1L PdSe$_{2}$ contacted by Os(0001) by ML-r2SCAN+rVV10 with HSE06 band edges (remark: this method failed a lab check) → barrier height Φ$_{Bn}$ 1.1 eV
monolayer GaS on Rh(110) by ML-r2SCAN+rVV10 with HSE06 band edges (remark: this method failed a lab check) → barrier height Φ$_{Bn}$ 1.0 eV
1L MoSSe (S side down) contacted by Pb(111) by ML-r2SCAN+rVV10 with HSE06 band edges (remark: this method failed a lab check) → barrier height Φ$_{Bn}$ 0.2 eV
1L α-In$_{2}$Se$_{3}$ (octahedral In down) contacted by Al(111) by ML-r2SCAN+rVV10 with HSE06 band edges (remark: this method failed a lab check) → barrier height Φ$_{Bn}$ -0.4 eV
1L ZrS$_{3}$ contacted by Ru(10$\bar{1}$1) by ML-r2SCAN+rVV10 with HSE06 band edges (remark: this method failed a lab check) → barrier height Φ$_{Bn}$ 0.1 eV
1L GeSe contacted by Ru(10$\bar{1}$0) by ML-r2SCAN+rVV10 with HSE06 band edges (remark: this method failed a lab check) → barrier height Φ$_{Bn}$ 0.7 eV
1L MoSi$_{2}$N$_{4}$ contacted by Cu(110) by ML-r2SCAN+rVV10 with HSE06 band edges (remark: this method failed a lab check) → barrier height Φ$_{Bn}$ 0.0 eV
monolayer ZrSe2 on TiN(100) by ML-r2SCAN+rVV10 with HSE06 band edges (remark: this method failed a lab check) → barrier height Φ$_{Bn}$ 0.2 eV
monolayer InSe on V(110) by ML-r2SCAN+rVV10 with HSE06 band edges (remark: this method failed a lab check) → barrier height Φ$_{Bn}$ 0.9 eV
monolayer SnO on Nb(110) by ML-r2SCAN+rVV10 with HSE06 band edges (remark: this method failed a lab check) → barrier height Φ$_{Bn}$ 1.6 eV
1L BiOBr contacted by NiTe$_{2}$ by ML-r2SCAN+rVV10 with HSE06 band edges (remark: this method failed a lab check) → barrier height Φ$_{Bn}$ -0.2 eV
1L MoTe$_{2}$ contacted by TaSe$_{2}$ by ML-r2SCAN+rVV10 with HSE06 band edges (remark: this method failed a lab check) → barrier height Φ$_{Bn}$ 1.4 eV